Sr2RuGa (R3m, No. 160)
functional: ML-r2SCAN+rVV10
predicted bandgap: 0.0 eV

Ca6Fe5Ni (Cmmm, No. 65)
functional: ML-r²SCAN
predicted bandgap: 0.0 eV

Sc2In4Ni9Pt21Cl3 (Cm, No. 8)
functional: ML-PBEsol
predicted bandgap: 0.0 eV

LaZrGe2 (P21/m, No. 11)
functional: ML-r2SCAN+rVV10
predicted bandgap: 0.0 eV